Estimates, from a fitted model

# ML-estimated volume modulus [GPa]; ML-estimated heat conductivity [W m⁻¹ K⁻¹]; ML-estimated Young's modulus [GPa]; ML-estimated Debye temperature θ_D [K]
As2CoSbY2: 87, 6.2, 130, 300
H0.15F1.85: 5.4, 1.5, 10, 170
AgSb2Yb [P4/nmm]: 65, 14, 70, 200
Ba0.8C0.2N0.67: 39.1, 1.5, 41, 190
Fe9Bi0.2Pt0.8: 151, 25, 190, 370
cesium magnesium fluoride: 44.4, 2.3, 65, 320
Ga2O7Sn2: 202, 6.9, 240, 520
LiMnNaO2 [C2/m]: 74, 2.8, 100, 490
MgP2Sn: 63, 7.8, 74, 350
MgS4Te [P2/c]: 27.7, 1.5, 40, 250
Co2Ni: 191, 130, 220, 460
Ge2In6Se11: 32.4, 0.9, 41, 190
ClHO4: 12.3, 2.0, 17, 240
CrS4Sr: 42.4, 1.8, 46, 270
Mn4P2Eu: 74, 3.3, 140, 350
TlAsI3Cl3: 12.8, 0.47, 15, 120
CdO12Sr3Ti4: 161, 2.9, 230, 510
NdMnAsO0.84F0.16: 76, 3.9, 100, 280
KO6Sb2: 94, 6.3, 120, 380
AsNO: 39.4, 12, 67, 340
DyH2KN2O9S [P21/c]: 31.1, 1.1, 36, 290
Lu2Ti2MoO10: 155, 2.2, 150, 400
S0.24Se0.76: 13.9, 1.4, 25, 150
YTe0.3Se0.7: 80, 13, 79, 240
ordered GeTe0.8S0.2: 37.0, 1.0, 50, 210
MnO9Pb3Ta2: 114, 1.5, 140, 310
Bi12NaRh4: 71, 5.1, 60, 150
ordered Ca0.75Sr0.25F2 [I4/mmm]: 78, 4.2, 100, 460
S2Sc: 74, 4.2, 100, 390
GeMnP: 95, 6.9, 170, 450
Ba3CsF10: 36.6, 1.1, 39, 210
Cu5Sn0.1Ge0.9: 129, 54, 130, 330